a Hf(0001) coating on BaO-terminated BaZrO3(001) was studied in ML-r2SCAN+rVV10 (remark: this method failed a lab check), where its work of separation equals 1.2 J/m².